Machine-learning estimates (not calculations):

trigonal GeO2(10-10) covered by Au(110)
functional: ML-r2SCAN+rVV10 with HSE06 band edges
remark: this method failed a lab check
electron Schottky barrier: 2.5 eV

ScF3(100) covered by BaMoO3(100)
functional: ML-r2SCAN+rVV10 with HSE06 band edges
remark: this method failed a lab check
electron Schottky barrier: 1.6 eV

NaCl(100) covered by Ag(111)
functional: ML-r2SCAN+rVV10 with HSE06 band edges
remark: this method failed a lab check
electron Schottky barrier: 2.7 eV

hexagonal CdSe(10-10) covered by 1T'-MoTe2(001)
functional: ML-r2SCAN+rVV10 with HSE06 band edges
remark: this method failed a lab check
electron Schottky barrier: 0.3 eV

KZnF3(110) covered by Au(111)
functional: ML-r2SCAN+rVV10 with HSE06 band edges
remark: this method failed a lab check
electron Schottky barrier: 2.4 eV

OsSb2(110) covered by δ-NbN(100), fit 3
functional: ML-r2SCAN+rVV10 with HSE06 band edges
remark: this method failed a lab check
electron Schottky barrier: 0.2 eV

Li2Te(111) covered by HoHg(111)
functional: ML-r2SCAN+rVV10 with HSE06 band edges
remark: this method failed a lab check; 4f levels left out
electron Schottky barrier: 0.6 eV

ZnSnF6(01-12) covered by Pd4Se(001)
functional: ML-r2SCAN+rVV10 with HSE06 band edges
remark: this method failed a lab check
electron Schottky barrier: 0.2 eV

CrN(100) covered by Pt6Si5(001)
functional: ML-r2SCAN+rVV10 with HSE06 band edges
remark: this method failed a lab check
electron Schottky barrier: 0.4 eV

BeSe(110) covered by LaCu2(0001)
functional: ML-r2SCAN+rVV10 with HSE06 band edges
remark: this method failed a lab check
electron Schottky barrier: 1.2 eV

RbF(100) covered by TiN(100), fit 2
functional: ML-r2SCAN+rVV10 with HSE06 band edges
remark: this method failed a lab check
electron Schottky barrier: 0.9 eV

MgAs4(101) covered by cubic La(110)
functional: ML-r2SCAN+rVV10 with HSE06 band edges
remark: this method failed a lab check
electron Schottky barrier: 0.4 eV